Estimates for ideal, clean interfaces

1. tetragonal Ba2Nb5O9(001)/triclinic Nb2Se9(001) stack: surrogate r2SCAN+rVV10 (remark: this method failed a lab check: work of separation) separation work 1.28 J m⁻²
2. hexagonal Be(0001)/cubic Laves phase HfMo2(100) stack: surrogate r2SCAN+rVV10 separation work 3.83 J m⁻²
3. cubic ZrIr3(100)/cubic Ge(100) stack: surrogate r2SCAN+rVV10 (remark: this method failed a lab check: work of separation) separation work 4.64 J m⁻²
4. cubic NiMnSb(100)/cubic CdSe(110) stack: surrogate r2SCAN+rVV10 (remark: this method failed a lab check: work of separation) separation work 1.33 J m⁻²
5. hexagonal NdGa2(10-12)/cubic GaP(110) stack: surrogate r2SCAN+rVV10 (remark: this method failed a lab check: work of separation) separation work 1.61 J m⁻²
6. α-Al(100)/tetragonal BaMoO4(101) stack: surrogate r2SCAN+rVV10 (remark: this method failed a lab check: work of separation) separation work 0.57 J m⁻²
7. orthorhombic HfSi(110)/hexagonal MoTe2(0001) stack: surrogate r2SCAN+rVV10 (remark: this method failed a lab check: work of separation) separation work 0.64 J m⁻²
8. CsCl-type NdZn(100)/tetragonal Ba3SiO5(001) stack: surrogate r2SCAN+rVV10 (remark: this method failed a lab check: work of separation) separation work 1.15 J m⁻²